We take the ML-estimated Young's modulus of Ti2V3O4P (space group Fm-3m) to be 238 gigapascals.
We take the ML-estimated Young's modulus of CuCdGa0.3Lu0.7Se3 (space group F-43m) to be 68 gigapascals.
We take the ML-estimated Young's modulus of TiTaRuPtNbC5 (space group Fm-3m) to be 303 gigapascals.
We take the ML-estimated Young's modulus of Co0.885W0.1109Os0.0011O0.0018 to be 312 gigapascals.